Machine-learning estimates, not calculations

bixbyite indium oxide, vacancy-assisted diffusion of substitutional C on O sites, neutral charge state / ML-r2SCAN meta-GGA / migration barrier: 1.94 eV
zinc-blende ZnSe, S$_\text{i}$ migration, 2- charge state / ML-predicted r2SCAN meta-GGA / migration barrier: 1.14 eV
rhombohedral lithium tantalate, Pd$_\text{i}$ migration, 2+ charge state / ML-estimated r2SCAN meta-GGA / migration barrier: 1.84 eV
zinc-blende gallium phosphide, vacancy-assisted diffusion of substitutional C on P sites, 2- charge state / estimated HSE06 hybrid DFT / migration barrier: 2.66 eV
WC-type tantalum nitride, vacancy-assisted diffusion of substitutional Ru on N sites / ML-r2SCAN meta-GGA / migration barrier: 5 eV
4H-silicon carbide, Ru$_\text{i}$ migration, 3+ charge state / ML-r2SCAN meta-GGA / migration barrier: 2.79 eV
fluorite-type calcium fluoride, In$_\text{i}$ migration, 3+ charge state / surrogate r2SCAN meta-GGA / migration barrier: 2.26 eV
bixbyite yttrium oxide, F$_\text{i}$ migration, 1+ charge state / ML-r2SCAN meta-GGA / migration barrier: 2.17 eV
HfO2 [Pca21], In migration by the interstitial mechanism, polar orthorhombic, charge +1 / ML-r2SCAN meta-GGA / migration barrier: 1.64 eV
ZnO [P63mc], Te migration by the vacancy mechanism, wurtzite, on O's site, paired with a vacancy of O, charge 0 / estimated HSE06 hybrid DFT / migration barrier: 2.94 eV
rhombohedral yttrium oxyfluoride, Mn$_\text{i}$ migration, 3+ charge state / surrogate r2SCAN meta-GGA / migration barrier: 1.52 eV
wurtzite aluminum nitride, Co$_\text{i}$ migration, 3+ charge state / ML-estimated r2SCAN meta-GGA / migration barrier: 2.86 eV